BaAc2O4 in Pnma by ML-r²SCAN -> average linear thermal expansivity at room temperature 12 ppm/K
monoclinic Ce3Hf9Mg7Sb2N24 in P21/m, no. 11 by ML-r2SCAN, quasi-harmonic to first order -> mean linear thermal expansion coefficient at room temperature from r2SCAN 8 ppm/K
cubic Hg7Ag in Fm-3m, no. 225 by ML-r²SCAN -> average linear thermal expansivity at room temperature 30 ppm/K
tetragonal Hf3TiO8 in I-42m, no. 121 by ML-r²SCAN -> average linear thermal expansivity at room temperature 10 ppm/K
orthorhombic RbLa2Te3AuO9 in Cmme, no. 67 by ML-r2SCAN, quasi-harmonic to first order -> mean linear thermal expansion coefficient at room temperature from r2SCAN 11 ppm/K
monoclinic BiRhO4 in P2/c, no. 13 by ML-r2SCAN+U -> average linear thermal expansivity at room temperature 6 ppm/K
monoclinic Al3VPd2O4 in C2/m, no. 12 by ML-r2SCAN, quasi-harmonic to first order -> mean linear thermal expansion coefficient at room temperature from r2SCAN 7 ppm/K
AcNi2As2 in I4/mmm by ML-r2SCAN, quasi-harmonic to first order -> mean linear thermal expansion coefficient at room temperature from r2SCAN 14 ppm/K
monoclinic Bi5Se6 in C2/m, no. 12 by ML-r2SCAN, quasi-harmonic to first order -> mean linear thermal expansion coefficient at room temperature from r2SCAN 20 ppm/K
cubic As2Re in Fm-3m, no. 225 by ML-r2SCAN+rVV10 -> average linear thermal expansivity at room temperature 7 ppm/K
monoclinic K2Ag4S3 in C2/m, no. 12 by ML-r2SCAN+rVV10 -> average linear thermal expansivity at room temperature 22 ppm/K
Sb3PZn4 in Amm2 by ML-r2SCAN, quasi-harmonic to first order -> mean linear thermal expansion coefficient at room temperature from r2SCAN 12 ppm/K
HfSi2O6 in C2 by ML-r2SCAN, quasi-harmonic to first order -> mean linear thermal expansion coefficient at room temperature from r2SCAN 6 ppm/K
monoclinic SrCa3Bi3Sb9 in Pc, no. 7 by ML-r2SCAN, quasi-harmonic to first order -> mean linear thermal expansion coefficient at room temperature from r2SCAN 16 ppm/K
monoclinic Mg2Nb2O7 in P21, no. 4 by ML-r2SCAN, quasi-harmonic to first order -> mean linear thermal expansion coefficient at room temperature from r2SCAN 8 ppm/K
rhombohedral Sb4Te3 in R-3m, no. 166 by ML-r2SCAN+rVV10, quasi-harmonic to first order -> mean linear thermal expansion coefficient at room temperature from r2SCAN 15 ppm/K